Estimated by a model fitted to DFT

{"compound": "P21/c MoO2(10-1) on P63/mmc NiAs(10-10)", "method": "ML-r2SCAN+rVV10", "work of separation W_sep [J/m²]": 0.89}
{"compound": "P6₃/mmc Zn(0001)/I4/mmm SnF₄(001)", "method": "ML-r2SCAN+rVV10", "remark": "this method failed a lab check: work of separation", "work of separation W_sep [J/m²]": 0.43}